Rough figures, taken from calculations and perturbed at random

| crystal | symmetry | case | functional | remark | result |
|---|---|---|---|---|---|
| m-zirconia | - | Hf_{Zr}–Al_{Zr} complex | approximate HSE06 hybrid DFT | - | Eb (isolated defects minus complex) for Al_{Zr} (q = 0) + Hf_{Zr} (q = 0) → (Al_{Zr}–Hf_{Zr}) (q = 0) -0.01 eV |
| zircon-type hafnium silicate | - | P_{Si}–Al_{Si} complex | approximate HSE06 hybrid DFT | - | Eb (isolated defects minus complex) for neutral pair from neutral constituents 6.27 eV |
| silicon-I | - | P_{Si}–As_{Si} complex | approximate HSE06 hybrid DFT | - | Eb (isolated defects minus complex) for neutral pair from neutral constituents -0.13 eV |
| monoclinic hafnium oxide | - | N_{O}–In_{Hf} complex | approximate HSE06 hybrid DFT | - | (−2/+1) CTL above the VBM 2.24 eV |
| 4H-silicon carbide | #186 | Si-site vanadium next to Si-site P | approximate HSE06 hybrid DFT | - | Eb (isolated defects minus complex) for neutral pair from neutral constituents 1.65 eV |
| fluorite calcium fluoride | - | F_{i}–Y_{Ca} complex | approximate HSE06 hybrid DFT | - | Eb (isolated defects minus complex) for neutral pair from neutral constituents 7.7 eV |
| SnO2 | P42/mnm | Ge migration by the vacancy mechanism, rutile, on Sn's site, paired with a vacancy of Sn, charge -4 | approximate HSE06 hybrid DFT | r2SCAN's barrier changed by -0.31 eV from the smaller supercell to the larger, so it may not be converged in the cell's size | E_mig for 3D diffusion 2.07 eV |
| garnet YAG | - | interstitial Cu (Cu_{i}) diffusion, q = +1 | approximate HSE06 hybrid DFT | - | E_mig for 3D diffusion 0.57 eV |